Approximate values: calculated results with some random noise added.

Question: For the silicon–vacancy complex (Si_Ge–Vac_O) in rutile GeO2 (P42/mnm, tetragonal), what is the binding energy (positive if they attract) (between neutral defects) in approximate DFT-HSE06? Answer: about -0.3 eV.
Approximate DFT-r2SCAN puts the free energy of segregation to grain boundaries for P in the Ta matrix (T = 450 K) at -1.98 eV.
For Tl_Ge or Tl_Si at the Ge/Si(001) interface (1.69×10¹⁴ per cm²), approximate DFT-r2SCAN gives the energy relative to the main interface site (in place of Ge, in the interior of Ge) as -0.07 eV.
Density functional theory with approximate r2SCAN (VASP, relaxed, force limit: 0.01, spin orbit: False) puts the shift of the electron barrier for the tin dopant replacing silicon at site 1 of atomic plane 5 (coordinated by 4 Si) at the interface between silicon and amorphous Mo0.33Si0.67, sample 3 at -0.07 eV.
For tetragonal copper cadmium germanium selenide (001) on cubic germanium(100), the conduction offset (film less substrate) expected from approximate r2SCAN+rVV10 with HSE06 band edges is -0.38 eV.
Within approximate DFT-HSE06, the metastable transition level below conduction band (+3/+2) for the aluminum–sulfur complex (Al_Hf–S_O) in monoclinic HfO2 (P21/c, monoclinic) (remark: a level of Al_Hf–S_O may be missing) comes to 2.34 eV.
